Surrogate-model predictions

With surrogate HSE06, we obtain for the Te-Y pair (Te_S–Y_Zn) in zinc-blende ZnS in F-43m an association energy (isolated defects minus complex) for neutral defects of -0.01 eV. With estimated HSE06, we obtain for the Ga-W pair (Ga_Cd–W_Cd) in CdTe an association energy (isolated defects minus complex) for Fermi level at the valence band maximum of -0.42 eV. Calculations on Ca on Si's site next to interstitial Cu in alpha-quartz SiO2 in P3221 with surrogate HSE06 yield an association energy (isolated defects minus complex) for neutral defects of 6.89 eV. Calculations on the As-vacancy pair (As_N–Va_N) in beta-Si3N4 with estimated HSE06 (remark: shallow levels aren't counted) yield a (2-/3-) level relative to the valence band maximum of 5.28 eV. With surrogate HSE06, we obtain for the Hf-H pair (Hf_Zn–H_i) in ZnO (remark: shallow levels aren't counted) a (3+/+) level relative to the valence band maximum of 2.28 eV. Calculations on the Cl-S pair (Cl_N–S_N) in AlN with estimated HSE06 yield an association energy (isolated defects minus complex) for neutral defects of 0.24 eV. With surrogate HSE06, we obtain for the Mn-N pair (Mn_i–N_i) in Ge an association energy (isolated defects minus complex) for (Mn_i–N_i)^• from Mn_i^• + N_i^× of 1.65 eV. With surrogate HSE06, we obtain for the Bi-Cu pair (Bi_C–Cu_C) in 4H-SiC (remark: shallow levels aren't counted) a (+/0) level relative to the valence band maximum of 0.99 eV. With estimated HSE06, we obtain for the Al-Be pair (Al_Sc–Be_Sc) in cubic Sc2O3 in Ia-3 an association energy (isolated defects minus complex) for (Al_Sc–Be_Sc)^•• from Al_Sc^• + Be_Sc^• of 0.78 eV. With ML-predicted r²SCAN, we obtain for Hf migration by the interstitial mechanism in InGaAs2 in P-4m2 (ordered zinc-blende, charge +4) a migration barrier of 1.62 eV. Calculations on vacancy-mediated Si diffusion on the O sublattice in bixbyite Y2O3 in Ia-3 (q=0) with ML-predicted r²SCAN yield a migration barrier of 2.15 eV. Calculations on the Y-C pair (Y_La–C_i) in A-La2O3 with estimated HSE06 yield an association energy (isolated defects minus complex) for (Y_La–C_i)^•• from Y_La^× + C_i^•• of 0.49 eV.